compound	space group	case	functional	remark	result
CsCrV2O7	P2/c	-	ML-r²SCAN+U	without LO-TO splitting	ω_max(Γ) 983 1/cm
Mo (110) in contact with Ti2N (111) (anti-rutile structure)	-	-	ML-r²SCAN+rVV10	this method failed a lab check	work of separation 3.85 J/m^2
Hf2MnPd intermetallic	P4/mmm	neutral vacancy on the palladium sublattice, palladium chemical potential at its upper limit	ML-DFT (r2SCAN)	-	E_form 2.25 eV
Fm-3m CaF2(111) on C2/c SrAl4O7(110)	-	-	ML-r²SCAN+rVV10 with HSE06 band edges	-	valence band step from SrAl4O7 to CaF2 -2.81 eV
In0.75Ga0.25As0.1875P0.8125/InAs heterojunction, pseudomorphic on AlAs0.1875Sb0.8125(001)	-	-	ML-HSE06 + SOC	this method failed a lab check	conduction band step from In0.75Ga0.25As0.1875P0.8125 to InAs -0.38 eV
La2AgAu intermetallic	F-43m	(211)-oriented surface	ML-DFT (r2SCAN)	-	E_surf 0.87 J/m^2
Cu(111) on TiSi2(111) (C49 structure)	-	-	ML-r²SCAN+rVV10	this method failed a lab check	work of separation 2.76 J/m^2
magnesium mercury oxide (Mg3HgO4)	Cmmm	-	ML-DFT (r2SCAN)	-	ε_inf 4.26
Mn2Ge2PdAu (110)	Pmm2	-	ML-DFT (r2SCAN)	-	E_surf 0.99 J/m^2
LiErNb4O12	C2/c	-	ML-DFT (r2SCAN)	without LO-TO splitting	ω_max(Γ) 889 1/cm
silver magnesium indium telluride (AgMg2InTe4)	I-42m	-	ML-r²SCAN+rVV10	-	estimated band gap E_g 1.67 eV
ZrNi2Ga on diamond(001)	-	-	ML-r²SCAN with HSE06 band edges	this method failed a lab check	n-type SBH 4.15 eV
gallium bismuth nitride (Ga7BiN8)	Cm	nitrogen-on-bismuth antisite defect	ML-hybrid DFT (HSE06)	further charges may be stable	(+/0) thermodynamic transition level above the valence band edge 0.69 eV
mercury gallium telluride (HgGa2Te4)	P2_12_12_1	-	ML-r²SCAN+rVV10	-	effective mass of holes 0.55 mₑ
Ba3SbN	P6_3/mmc	lanthanum at the barium position, under the most favorable growth conditions for the defect	ML-r²SCAN+rVV10 with HSE06 band edges	further charges may be stable	formation energy with the Fermi level at midgap -0.25 eV
LaTiVO6	P-1	(100) surface	ML-r²SCAN+U	-	E_surf 0.68 J/m^2
Sc (0001) in contact with Si3N4 (0001) (α-silicon nitride structure)	-	-	ML-r²SCAN+rVV10	this method failed a lab check	work of separation 3.65 J/m^2
K3TaNiAsS11	P2/c	(011) surface	ML-DFT (r2SCAN)	-	valence band maximum below the vacuum level 4.66 eV
Cu (111) in contact with CaO (001) (rock salt structure)	-	-	ML-r²SCAN+rVV10	this method failed a lab check	work of separation 0.86 J/m^2
hexagonal NbN (10-11)/hexagonal K3P (0001)	-	-	ML-r²SCAN+rVV10	this method failed a lab check	work of separation 1.19 J/m^2
Pt7Cu/GaAs (110)	-	-	ML-r²SCAN with HSE06 band edges	this method failed a lab check	n-type SBH 0.64 eV
Sc6AsP3	P2_1/m	-	ML-DFT (r2SCAN)	-	shear modulus μ 50 GPa
CdZn15	P-6m2	-	ML-r²SCAN+rVV10	-	formation enthalpy 0.02 eV/atom
Co7CuSi8Pd8	F-43m	-	ML-DFT (r2SCAN)	-	B_0 187 GPa